{"formula": "Sc5Mg4Pt4", "sg": "P3m1", "xc": "ML-r2SCAN", "shear elastic modulus [GPa]": 26.3}
{"formula": "Ir₃Mg on top of a-HfO₂", "xc": "ML-r2SCAN", "remark": "a learned potential made the glass; this method failed a lab check", "Φm,eff [eV]": 4.00}
{"formula": "GaSc₂S", "sg": "R3m", "xc": "ML-r2SCAN", "enthalpy of formation [eV per atom]": -1.31}
{"formula": "PbGdFeTiO6", "sg": "P2", "xc": "ML-r2SCAN", "me* [m_0]": 8.3}
{"formula": "KCr(CO₃)₂", "sg": "R3̄", "xc": "ML-r2SCAN+U and HSE06", "static dielectric constant κ": 6.30}
{"formula": "38.2In₂O₃–24.4Ga₂O₃–27.6ZnO–9.8SnO₂ glass (mol%)", "xc": "ML-r2SCAN+rVV10", "remark": "a learned potential made the glass", "energy of formation [eV per atom]": -1.81}
{"formula": "C₅₆B₂₃N₂₁ glass (density 2.510 g/cm³)", "xc": "ML-r2SCAN+rVV10", "remark": "a learned potential made the glass", "energy of formation [eV per atom]": 0.01}
{"formula": "Cu host with Cr solute at T = 850 K", "xc": "ML-r2SCAN", "GB segregation free energy [eV]": -0.30}
{"formula": "83.5SiO₂–9.9La₂O₃–6.6HfO₂ glass (mol%)", "xc": "ML-r2SCAN with HSE06's shift", "remark": "a learned potential made the glass; this method failed a lab check", "estimated Tauc gap [eV]": 6.49}
{"formula": "amorphous SiO2/HfO2 with an oxide layer of 75% P and 25% W", "xc": "ML-r2SCAN", "remark": "a learned potential made the glass; this method failed a lab check; the HfO2 is largely crystalline", "change in threshold voltage [V]": -0.462}
{"formula": "crystalline Ca₃MoN₄ on top of a-Al₂O₃", "xc": "ML-r2SCAN", "remark": "a learned potential made the glass", "W_sep (unrelaxed) [J/m²]": 2.18}
{"formula": "74.2HfO₂–15.1Al₂O₃–10.7Y₂O₃ glass (mol%)", "xc": "ML-r2SCAN", "remark": "a learned potential made the glass", "dielectric constant κ (static)": 16.9}
{"formula": "ZnO (0001̄)–SrSi interface", "xc": "ML-r2SCAN with HSE06 band edges", "remark": "this method failed a lab check", "Schottky barrier Φn [eV]": -0.06}
{"formula": "Na2NiO2", "sg": "P-3m1", "case": "(0001) surface", "xc": "ML-r2SCAN+U", "ionization potential [eV]": 2.24}
{"formula": "P3̄m1 PtSe₂ (0001) contact to Fm3̄m ZrO₂ (111)", "xc": "ML-r2SCAN+rVV10 with HSE06 band edges", "remark": "this method failed a lab check", "Schottky barrier Φn [eV]": 2.16}
{"formula": "Pnma PtSi (011) on top of Cmcm LaRh (010)", "xc": "ML-r2SCAN+rVV10", "remark": "this method failed a lab check", "work of separation (WoS) [J/m²]": 2.68}
{"formula": "Sc2Pt on 4H-SiC(000-1)", "xc": "ML-r2SCAN", "interface energy per unit area [J/m²]": 1.21}
{"formula": "I4/mmm In (101) on top of Pm3̄m BaSnO₃ (110), coincidence cell 4", "xc": "ML-r2SCAN+rVV10", "remark": "this method failed a lab check", "work of separation (WoS) [J/m²]": 1.11}
{"formula": "34.2Al₂O₃–37.6SiO₂–28.2SrO glass (mol%)", "xc": "ML-r2SCAN", "remark": "a learned potential made the glass", "estimated bandgap with tail states [eV]": 4.25}
{"formula": "Al₀.₈B₀.₂O₀.₄₂₂N₀.₇₁₉ glass", "xc": "ML-r2SCAN with HSE06's shift", "remark": "a learned potential made the glass; this method failed a lab check", "estimated Tauc gap [eV]": 4.37}
{"formula": "RbBS₄O₁₂Cl₄", "sg": "Cc", "xc": "ML-HSE06", "estimated band-gap energy [eV]": 6.42}
{"formula": "Sb₂₀As₂₅Se₃₉S₁₆ glass", "xc": "ML-r2SCAN", "remark": "a learned potential made the glass", "dielectric constant κ (static)": 17.0}
{"formula": "Ge₂₈Te₅₁Se₂₁ glass", "xc": "ML-r2SCAN", "remark": "a learned potential made the glass", "dielectric constant κ (static)": 19.0}
{"formula": "P4/nmm HfSiS (001) on top of P2₁/c TaON (111), coincidence cell 2", "xc": "ML-r2SCAN+rVV10", "remark": "this method failed a lab check", "work of separation (WoS) [J/m²]": 0.57}